Surrogate-model predictions for known or invented materials (not simulated directly):

Calculations on MoP(10-10) (P-6m2) on ZnS(10-10) (P6_3mc) [4H polytype] with ML-r2SCAN+rVV10 with HSE06 band edges (remark: this method failed a lab check) yield an electron barrier of 1.71 eV.